Estimates, from a fitted model

Take the ML-estimated forbidden gap of Si1.01In0.01Ga0.01Te0.98Se0.02 to be 1.3 electron-volts.
Re: ML-estimated energy gap of W0.1Os0.9O2
It's 0.17 eV.
Students should remember that BeSe0.97S0.03 has an ML-estimated band gap of 4.47 eV.
Assume the ML-estimated band-gap energy of BiCl6NaRb2 is 3.0 electron volts.
The ML-estimated bandgap characteristic of Sb0.11Bi0.89SeI is 1.06 eV.
The ML-estimated band gap exhibited by CuErO2 is 3.6 electronvolts.
Re: ML-estimated fundamental band gap of Li0.69Ag0.31GaSe2
It's 2.33 electronvolts.
The ML-estimated band gap E_g of Cd3GeTe4 is roughly 1.14 eV.